{"formula": "ZnCdSe (Zn content 18.75%)/AlGaSb (Al content 12.5%) heterostructure, (001) orientation, at the in-plane lattice constant of InP", "xc": "ML-HSE06 with spin–orbit coupling", "remark": "this method failed a lab check", "VBO (Zn₀.₁₈₇₅Cd₀.₈₁₂₅Se relative to Al₀.₁₂₅Ga₀.₈₇₅Sb) [eV]": -1.58}
{"formula": "InGaAs (In content 56.25%)/InAlAs (In content 50%) heterostructure, (110) orientation, at the in-plane lattice constant of InP", "xc": "ML-HSE06 with spin–orbit coupling", "remark": "this method failed a lab check", "VBO (In₀.₅₆₂₅Ga₀.₄₃₇₅As relative to In₀.₅Al₀.₅As) [eV]": 0.28}
{"formula": "gallium nitride/In₀.₀₆₂₅Al₀.₁₈₇₅Ga₀.₇₅N heterostructure, (0001) orientation, at the in-plane lattice constant of ZnO", "xc": "ML-HSE06 with spin–orbit coupling", "remark": "this method failed a lab check", "VBO (GaN relative to In₀.₀₆₂₅Al₀.₁₈₇₅Ga₀.₇₅N) [eV]": 0.08}
{"formula": "gallium arsenide/InGaP (In content 93.75%) heterostructure, (001) orientation, at the in-plane lattice constant of In₀.₈₁₂₅Ga₀.₁₈₇₅Sb", "xc": "ML-HSE06 with spin–orbit coupling", "remark": "this method failed a lab check", "VBO (GaAs relative to In₀.₉₃₇₅Ga₀.₀₆₂₅P) [eV]": 0.49}
{"formula": "GaAsP (P content 43.75%)/Al₀.₇₅Ga₀.₂₅As₀.₆₂₅P₀.₃₇₅ heterostructure, (001) orientation, at the in-plane lattice constant of InP", "xc": "ML-HSE06 with spin–orbit coupling", "remark": "this method failed a lab check", "VBO (GaAs₀.₅₆₂₅P₀.₄₃₇₅ relative to Al₀.₇₅Ga₀.₂₅As₀.₆₂₅P₀.₃₇₅) [eV]": 0.41}
{"formula": "AlAsSb (Sb content 43.75%)/In₀.₉₃₇₅Ga₀.₀₆₂₅As₀.₇₅P₀.₂₅ heterostructure, (001) orientation, at the in-plane lattice constant of GaAs₀.₁₈₇₅Sb₀.₈₁₂₅", "xc": "ML-HSE06 with spin–orbit coupling", "remark": "this method failed a lab check", "VBO (AlAs₀.₅₆₂₅Sb₀.₄₃₇₅ relative to In₀.₉₃₇₅Ga₀.₀₆₂₅As₀.₇₅P₀.₂₅) [eV]": 0.06}
{"formula": "In₀.₈₁₂₅Al₀.₁₈₇₅As₀.₆₂₅P₀.₃₇₅/InAlP (In content 87.5%) heterostructure, (001) orientation, at the in-plane lattice constant of GaAs₀.₅₆₂₅P₀.₄₃₇₅", "xc": "ML-HSE06 with spin–orbit coupling", "remark": "this method failed a lab check", "VBO (In₀.₈₁₂₅Al₀.₁₈₇₅As₀.₆₂₅P₀.₃₇₅ relative to In₀.₈₇₅Al₀.₁₂₅P) [eV]": 0.40}
{"formula": "InGaAs (In content 75%)/In₀.₉₃₇₅Ga₀.₀₆₂₅As₀.₄₃₇₅P₀.₅₆₂₅ heterostructure, (001) orientation, at the in-plane lattice constant of InP", "xc": "ML-HSE06 with spin–orbit coupling", "remark": "this method failed a lab check", "VBO (In₀.₇₅Ga₀.₂₅As relative to In₀.₉₃₇₅Ga₀.₀₆₂₅As₀.₄₃₇₅P₀.₅₆₂₅) [eV]": 0.25}
{"formula": "GaAs0.75Sb0.25/In0.75Al0.25As0.0625P0.9375 on GaAs(001)", "xc": "ML-HSE06 with spin–orbit coupling", "remark": "this method failed a lab check", "VBO (GaAs₀.₇₅Sb₀.₂₅ relative to In₀.₇₅Al₀.₂₅As₀.₀₆₂₅P₀.₉₃₇₅) [eV]": 0.84}
{"formula": "gallium phosphide/In₀.₅Al₀.₁₂₅Ga₀.₃₇₅As₀.₅P₀.₅ heterostructure, (110) orientation, at the in-plane lattice constant of AlP", "xc": "ML-HSE06 with spin–orbit coupling", "remark": "this method failed a lab check", "VBO (GaP relative to In₀.₅Al₀.₁₂₅Ga₀.₃₇₅As₀.₅P₀.₅) [eV]": -0.56}
{"formula": "Zn₀.₄₃₇₅Mg₀.₅₆₂₅Se₀.₃₁₂₅Te₀.₆₈₇₅/AlAs₀.₂₅P₀.₃₁₂₅Sb₀.₄₃₇₅ heterostructure, (001) orientation, at the in-plane lattice constant of In₀.₃₁₂₅Al₀.₆₈₇₅As", "xc": "ML-HSE06 with spin–orbit coupling", "remark": "this method failed a lab check", "VBO (Zn₀.₄₃₇₅Mg₀.₅₆₂₅Se₀.₃₁₂₅Te₀.₆₈₇₅ relative to AlAs₀.₂₅P₀.₃₁₂₅Sb₀.₄₃₇₅) [eV]": -0.40}
{"formula": "AlGaP (Al content 50%)/zinc selenide heterostructure, (001) orientation, at the in-plane lattice constant of InP", "xc": "ML-HSE06 with spin–orbit coupling", "remark": "this method failed a lab check", "VBO (Al₀.₅Ga₀.₅P relative to ZnSe) [eV]": 0.38}
{"formula": "InAlAs (In content 75%)/InGaSb (In content 18.75%) heterostructure, (001) orientation, at the in-plane lattice constant of In₀.₆₂₅Al₀.₃₇₅As", "xc": "ML-HSE06 with spin–orbit coupling", "remark": "this method failed a lab check", "VBO (In₀.₇₅Al₀.₂₅As relative to In₀.₁₈₇₅Ga₀.₈₁₂₅Sb) [eV]": -0.98}
{"formula": "InGaAs (In content 56.25%)/InGaSb (In content 31.25%) heterostructure, (001) orientation, at the in-plane lattice constant of GaSb", "xc": "ML-HSE06 with spin–orbit coupling", "remark": "this method failed a lab check", "VBO (In₀.₅₆₂₅Ga₀.₄₃₇₅As relative to In₀.₃₁₂₅Ga₀.₆₈₇₅Sb) [eV]": -0.53}
{"formula": "In₀.₅Al₀.₀₆₂₅Ga₀.₄₃₇₅P/ZnSeTe (Te content 6.25%) heterostructure, (110) orientation, at the in-plane lattice constant of GaAs", "xc": "ML-HSE06 with spin–orbit coupling", "remark": "this method failed a lab check", "VBO (In₀.₅Al₀.₀₆₂₅Ga₀.₄₃₇₅P relative to ZnSe₀.₉₃₇₅Te₀.₀₆₂₅) [eV]": 0.29}
{"formula": "In0.0625Ga0.9375As/AlP on GaAs(001)", "xc": "ML-HSE06 with spin–orbit coupling", "remark": "this method failed a lab check", "VBO (In₀.₀₆₂₅Ga₀.₉₃₇₅As relative to AlP) [eV]": 0.95}
{"formula": "SiGe (Ge content 90.625%)/HgMgS (Hg content 50%) heterostructure, (001) orientation, at the in-plane lattice constant of InP", "xc": "ML-HSE06 with spin–orbit coupling", "remark": "this method failed a lab check", "VBO (Si₀.₀₉₃₇₅Ge₀.₉₀₆₂₅ relative to Hg₀.₅Mg₀.₅S) [eV]": 1.80}
{"formula": "In₀.₃₁₂₅Al₀.₆₈₇₅As₀.₅P₀.₅/SiGe (Ge content 84.375%) heterostructure, (001) orientation, at the in-plane lattice constant of GaAs", "xc": "ML-HSE06 with spin–orbit coupling", "remark": "this method failed a lab check", "VBO (In₀.₃₁₂₅Al₀.₆₈₇₅As₀.₅P₀.₅ relative to Si₀.₁₅₆₂₅Ge₀.₈₄₃₇₅) [eV]": -1.03}
{"formula": "MgSeTe (Te content 6.25%)/In₀.₈₁₂₅Ga₀.₁₈₇₅As₀.₅P₀.₅ heterostructure, (110) orientation, at the in-plane lattice constant of GaAs", "xc": "ML-HSE06 with spin–orbit coupling", "remark": "this method failed a lab check", "VBO (MgSe₀.₉₃₇₅Te₀.₀₆₂₅ relative to In₀.₈₁₂₅Ga₀.₁₈₇₅As₀.₅P₀.₅) [eV]": -1.37}
{"formula": "AlGaSb (Al content 93.75%)/AlAsSb (Sb content 87.5%) heterostructure, (110) orientation, at the in-plane lattice constant of Ge", "xc": "ML-HSE06 with spin–orbit coupling", "remark": "this method failed a lab check", "VBO (Al₀.₉₃₇₅Ga₀.₀₆₂₅Sb relative to AlAs₀.₁₂₅Sb₀.₈₇₅) [eV]": 0.15}
{"formula": "In0.75Al0.25As0.1875P0.8125/In0.9375Ga0.0625As on GaSb(110)", "xc": "ML-HSE06 with spin–orbit coupling", "remark": "this method failed a lab check", "VBO (In₀.₇₅Al₀.₂₅As₀.₁₈₇₅P₀.₈₁₂₅ relative to In₀.₉₃₇₅Ga₀.₀₆₂₅As) [eV]": -0.25}
{"formula": "In₀.₂₅Al₀.₇₅As₀.₁₈₇₅P₀.₈₁₂₅/In₀.₃₁₂₅Al₀.₅Ga₀.₁₈₇₅As₀.₆₂₅P₀.₃₇₅ heterostructure, (001) orientation, at the in-plane lattice constant of AlAs₀.₃₁₂₅P₀.₆₈₇₅", "xc": "ML-HSE06 with spin–orbit coupling", "remark": "this method failed a lab check", "VBO (In₀.₂₅Al₀.₇₅As₀.₁₈₇₅P₀.₈₁₂₅ relative to In₀.₃₁₂₅Al₀.₅Ga₀.₁₈₇₅As₀.₆₂₅P₀.₃₇₅) [eV]": -0.47}
{"formula": "In₀.₈₇₅Ga₀.₁₂₅As₀.₁₈₇₅P₀.₈₁₂₅/ZnMgSe (Zn content 62.5%) heterostructure, (110) orientation, at the in-plane lattice constant of GaSb", "xc": "ML-HSE06 with spin–orbit coupling", "remark": "this method failed a lab check", "VBO (In₀.₈₇₅Ga₀.₁₂₅As₀.₁₈₇₅P₀.₈₁₂₅ relative to Zn₀.₆₂₅Mg₀.₃₇₅Se) [eV]": 0.80}
{"formula": "AlGaAs (Al content 6.25%)/AlAsSb (Sb content 25%) heterostructure, (001) orientation, at the in-plane lattice constant of InP", "xc": "ML-HSE06 with spin–orbit coupling", "remark": "this method failed a lab check", "VBO (Al₀.₀₆₂₅Ga₀.₉₃₇₅As relative to AlAs₀.₇₅Sb₀.₂₅) [eV]": 0.32}